Surrogate-model predictions

## ferroelectric orthorhombic hafnia, H-C pair (Hᵢ–Cᵢ)
surrogate DFT-HSE06 results
binding energy (positive if they attract) (C_i(0) + H_i(+1) → C_i–H_i(+1)): 0.64 eV

## 4H-silicon carbide, migration of the Fe_Si–V_Si pair, 2+ charge state
ML-estimated DFT-r2SCAN results
migration barrier: 5.86 eV

## α-aluminum oxide, Lu-Be pair (Lu_Al–Be_Al)
surrogate DFT-HSE06 results
binding energy (positive if they attract) (Be_Al(+1) + Lu_Al(+1) → Be_Al–Lu_Al(+2)): 0.54 eV

## monoclinic zirconium dioxide, migration of the Mn_Zr–V_Zr pair, 4- charge state
ML-DFT-HSE06 results
migration barrier: 2.59 eV